# Properties predicted by machine learning for known or invented materials (not simulated directly)

According to ML-r2SCAN+rVV10, Li3Ce2AgSe6 in C2/m has an average LTC at 300 K excluding isotope scattering, from r2SCAN Boltzmann transport calculations of 0.93 W/m-K.

According to ML-r2SCAN, cubic Zn$_2$PdO$_4$ in Fd$\bar{3}$m (300 K) has a lattice contribution to thermal conductivity in the isotopically pure limit of 11.9 W/m-K.